Machine-learned estimates follow: all values approximate what the named method would give, and none is a calculation or measurement. Some random noise has been added.

In ML-estimated hybrid DFT (HSE06), the binding energy (energy cost of separating the pair) for neutral defects associated with a cobalt–lanthanum defect pair (Co_Be–La_Be) in bromellite (BeO) is 1.62 eV.
The entry for Sn on Mo's site next to interstitial Ta in 2H-MoS2 (P63/mmc) records the ML-estimated hybrid DFT (HSE06) binding energy (positive if they attract) (between neutral defects) as 2.0 eV.
Density functional theory with ML-estimated hybrid DFT (HSE06) puts the binding energy (positive if they attract) (between neutral defects) for a nitrogen–arsenic defect pair (N<sub>O</sub>–As<sub>O</sub>) in wurtzite zinc oxide at 0.3 eV.
Here the E_bind (positive if bound) for neutral defects for substitutional platinum on the aluminum site paired with interstitial vanadium in θ-alumina is given by ML-estimated hybrid DFT (HSE06) as 4.14 eV.
In this work, the pair binding energy (neutral defects, > 0 is attractive) for Mn on Si's site next to interstitial Ta in ZrSiO4 (I41/amd) at the ML-estimated hybrid DFT (HSE06) level is about 6.2 eV.
Method: ML-estimated hybrid DFT (HSE06); property: E_bind for neutral pair from neutral constituents (positive means attraction); structure: the Bi-W pair (Bi_S–W_i) in molybdenite (MoS2) (P63/mmc); value: 0.5 eV.
In ML-estimated hybrid DFT (HSE06), the complex binding energy (positive means attraction) for neutral defects associated with a native Zn interstitial paired with a Bi-on-Zn substitution in wurtzite ZnO is 0.1 eV.
Based on ML-estimated hybrid DFT (HSE06), the pair binding energy (neutral defects, positive if bound) for Mnᵢ–Cr_C in cubic diamond (carbon) is estimated at 5.7 eV.
The value we adopt for the ML-estimated hybrid DFT (HSE06) binding energy (energy released on pairing) for neutral pair from neutral constituents of a complex of an Al interstitial and a Ti interstitial in zinc blende GaSb (F$\bar{4}$3m) is about 1.17 eV.
For the vacancy–Pd complex (VCa–PdCa) in cubic calcium difluoride (Fm-3m), we find the ML-estimated hybrid DFT (HSE06) pairing energy (energy cost of separating the pair) for neutral pair from neutral constituents to be 6.21 eV.
The ML-estimated hybrid DFT (HSE06) association energy (neutral pair from neutral constituents, positive = bound) for tellurium on the oxygen site neighboring a chlorine interstitial in rutile GeO2 is about 0.67 eV.
The ML-estimated hybrid DFT (HSE06) functional places the pair binding energy (> 0 is attractive) for neutral defects for N_O–Se_O in bixbyite diindium trioxide at 1.0 eV.
